Surrogate-model predictions

Crystal & Symmetry & System & Functional & Migration enthalpy [eV] \\
\hline
In2O3 & Ia-3 & migration of interstitial Mo, bixbyite, charge +3 & ML-predicted r2SCAN & 1.77 \\